Machine-learning estimates, not calculations

When Ti3AlC(100) (Pm-3m) covered by Ru(0001) (P6_3/mmc) is calculated with estimated r2SCAN+rVV10, the work of separation is 4.49 J/m^2.